At the ML-DFT-r2SCAN level, Mg$_8$Cu$_2$Au (10$\bar{1}$) [C2/m, monoclinic] shows an E$_{surf}$ of 0.91 J m-2.

At the ML-DFT-r2SCAN level, the (11-20) surface of CdZnSe2 [P3m1] shows an E$_{surf}$ of 0.32 J m-2.

At the ML-DFT-r2SCAN level, the (100) surface of SrCa2Hg [P42/n] shows an E$_{surf}$ of 0.50 J m-2.

According to ML-DFT-r2SCAN, CuZr$_2$ (100) [Pa$\bar{3}$, cubic] has an E$_{surf}$ of 1.82 J m-2.